Estimates, from a fitted model

ML-estimated formation enthalpy per atom [eV/atom]
Sr3Al8Cd3O18 is -3.0
Dy2Zr2O7 is -3.8
Tl9Pt13 is -0.18
BaBr2(K2O)2 is -2.0
Hf0.15Ti0.85C0.969 is -1.0
I2Rh is -0.30
Be2Sb3I13 is -0.40
PdIn2 is -0.48
InSbO4 is -1.8
Zr3Ir2F20 is -2.9
Ag2Si (#194) is 0.09
Al7Mg3 (#229) is -0.03
Sr0.8Eu0.2Te1.85 is -1.3
Lu(HgO)3 is -1.6
Cs2KErCl6 is -2.5
Sr0.92Ca0.08IrO3 is -1.9
CsEuF4 is -3.8
Tm3AlO6 is -3.9
AgRu is 0.38
NaH2IO is -1.2
BClO is -1.9
YNi2Ti is -0.36
Ga5AgTe8 is -0.42
CaB4 is -0.44
HCuN is 0.18
ZnH3BrO5 is -0.76
MnSe3 is -0.48
Rb2Sr6Ca4Cr2O17 is -2.8
CaTl2 (#194) is -0.35
NiH2 is 0.01
VFe2 is -0.12
TbZnRh5O10 is -1.5